Estimates for ideal, clean interfaces

{"compound": "Sn(100) on top of YSi(111) (CrB structure)", "method": "ML-r2SCAN+rVV10", "remark": "this method has passed no lab check, and failed one on pairs that react", "work of separation W_sep [J m⁻²]": 1.46}
{"compound": "P63/mmc Ru(10-11) on Cmcm AgCuS(100)", "method": "ML-r2SCAN+rVV10", "remark": "this method failed a lab check: work of separation", "work of separation W_sep [J m⁻²]": 2.99}